Crystal & Symmetry & Method & Result \\
\hline
MnO$_{6}$Te$_{2}$ & P2$_{1}$/c & ML-HSE06 & ion-clamped dielectric constant 4.7 \\
potassium metagallate & R-3m & ML-HSE06, on the structure from r²SCANh & high-frequency dielectric constant (HSE06) 3.3 \\
CuLi$_{2}$O$_{6}$Re & P2$_{1}$/c & ML-PBEsol+U & ion-clamped dielectric constant 10 \\
O$_{2}$P & Pbca & ML-HSE06 & ion-clamped dielectric constant 2.9 \\
F$_{7}$Na$_{2}$Os & P2$_{1}$/c & ML-r²SCAN0 & ion-clamped dielectric constant 2.1 \\
Ba$_{2}$Cs$_{2}$Te$_{3}$ & I4/mmm & ML-r2SCAN & ε$_{∞}$ (r2SCAN) 4.3 \\
Ga$_{3}$S$_{8}$ScZn$_{2}$ & P2$_{1}$/c & ML-HSE06 & ion-clamped dielectric constant 5.3 \\
NNaOZr & Pca2$_{1}$ & ML-HSE06 & ion-clamped dielectric constant 4.5 \\
BaThP2 & R-3m & ML-r2SCAN & ion-clamped dielectric constant 12 \\
Ba$_{2}$Sc$_{2}$Te$_{5}$ & Cmcm & ML-r2SCAN & ε$_{∞}$ (r2SCAN) 9 \\
Ac$_{3}$CoO$_{6}$ & Cmc2$_{1}$ & ML-HSE06, on the structure from r²SCAN & ion-clamped dielectric constant 4.0 \\
Ag6Mo10O33 & P-1 & ML-HSE06 & ion-clamped dielectric constant 4.6 \\
Ac$_{14}$Ga$_{4}$MgNi$_{8}$O$_{36}$ & P-6m2 & ML-r²SCAN+U and HSE06 & ion-clamped dielectric constant 4.3 \\
C$_{12}$N$_{24}$Na$_{23}$Rb & Cm & ML-r2SCAN & ε$_{∞}$ (r2SCAN) 2.6 \\
K2Ga2TeS3 & C2 & ML-r²SCAN and r²SCAN+rVV10 & ion-clamped dielectric constant 4.6 \\
SrCaLu4O8 & I4122 & ML-r2SCAN & ion-clamped dielectric constant 3.7 \\